# Values estimated by a neural network for known or invented materials

Compound	Symmetry	Case	Theory	Remark	Result
orthorhombic As2O5 (arsenic pentoxide)	Fdd2	-	ML-DFT-r2SCAN	-	conduction-band effective mass 0.48 mₑ
Rh (111)/monolayer Bi2Te3 junction	-	-	ML-r²SCAN+rVV10	-	unrelaxed work of separation W_sep 1.89 J/m²
monoclinic Ag2CdGeSTe3	Cm	Sr_{Ag} defect	ML-DFT-HSE06	further charges may be stable	(+1/0) thermodynamic transition level above the valence band edge 0.76 eV
BaCuInS3	Pna21	-	ML-r²SCAN and r²SCAN+rVV10	-	electronic part of the relative permittivity (ε_el) 6.26
monoclinic GdO20Sn12V3	P2	-	ML-DFT-r2SCAN	-	ε_elec from r2SCAN 6.10
rhombohedral CdTe (cadmium telluride)	R3m	T/K = 300	ML-r²SCAN+rVV10	-	κ_lat without phonon-isotope scattering 4.0 W/mK
trigonal O6ScSi2	P3	-	ML-DFT-r2SCAN	-	formation energy per atom -2.98 eV/atom
monoclinic La2O6VY	P21/m	(001) facet	ML-r²SCAN+U	-	VBM depth below vacuum 3.40 eV
PbWO4 (001) with a Mo (110) overlayer	-	-	ML-r²SCAN+rVV10 with HSE06 band edges	-	E_c − E_F at the interface 1.35 eV
cubic Ag3NbS4	P-43m	Cu_{i} defect	ML-DD-RSH-CAM	further charges may be stable	(0/-1) thermodynamic transition level above the valence band edge 3.08 eV
N-terminated diamond (100) with a ScNi overlayer	-	-	ML-DFT-r2SCAN	-	specific interface energy γ_i 0.99 J/m²
Sc2B4O9	C2	-	ML-DD-r²SCANH with spin-orbit coupling	-	predicted energy band gap 7.88 eV
amorphous SiO2/HfO2 with an oxide layer of 75% Ge and 25% Ce	-	-	ML-DFT-r2SCAN	a learned potential made the glass; this method failed a lab check; the HfO2 is largely crystalline	threshold voltage shift ΔV_th -0.296 V
Mo(110) on ZnO(10−10) (wurtzite structure)	-	-	ML-r²SCAN+rVV10 with HSE06 band edges	-	E_c − E_F at the interface -0.16 eV
rhombohedral Al31O48Pd	R3	-	ML-DFT-HSE06	-	predicted energy band gap 2.26 eV
amorphous Fe66B21Zr13	-	-	ML-DFT-r2SCAN	a learned potential made the glass	volumetric mass density 7.16 g cm⁻³
bilayer Ta2S	-	-	ML-r²SCAN+rVV10	this method failed a lab check	reversible work of separation per unit interface area 0.622 J/m²
CrVF6	R-3	-	ML-r²SCAN+U and HSE06	-	static relative permittivity 5.79
monoclinic Ba2LiN4Re	P21/m	C_{N} defect	ML-r²SCAN with HSE06 band edges	further charges may be stable	(0/-1) thermodynamic transition level above the valence band edge 1.30 eV
rhombohedral Ca3LaO6Rh	R-3c	Vac_{O}⁰ defect, O-rich	ML-DFT-r2SCAN	-	formation energy 4.22 eV
orthorhombic MnRh6Sc5	Immm	-	ML-DFT-r2SCAN	-	predicted energy band gap 0.00 eV
tetragonal BaInNiPtTl	P4/nmm	(201) facet	ML-DFT-r2SCAN	-	work function φ 3.24 eV
X1-lanthanum oxyorthosilicate	-	-	ML-DFT-r2SCAN	-	average linear thermal expansion coefficient at 300 K 7.0 ppm/K
cubic Se4SiV2	P4332	temperature: 300	ML-r²SCAN+rVV10	-	direction-averaged phonon thermal conductivity of the isotopically pure crystal at 300 K from the Boltzmann transport equation with r2SCAN 8.7 W/mK
orthorhombic Cu2O11Ta4	C2221	-	ML-r²SCAN+U	-	incompressibility 196 GPa
bilayer CuTe2I	-	-	ML-r²SCAN+rVV10	this method failed a lab check	reversible work of separation per unit interface area 0.301 J/m²
Y3NbO4Se2F2	Cm	-	ML-DFT-HSE06	-	predicted energy band gap 2.21 eV
monoclinic HfPd2Zn	Cm	-	ML-DFT-r2SCAN	-	rigidity modulus 47.3 GPa
orthorhombic Ba6S4Sb	Cmcm	(023) facet	ML-r²SCAN+rVV10	-	work function φ 2.22 eV
Cs9TiBrCl12	I23	-	ML-DFT-HSE06	-	predicted energy band gap 3.50 eV
Hf7PtIn2Al2	Pm	(100) surface	ML-DFT-r2SCAN	-	surface energy σ 1.77 J/m²
cubic Al (aluminum)	Fm-3m	dilute Y impurity	ML-DFT-r2SCAN	-	heat of solution with respect to the pure elemental solute -0.67 eV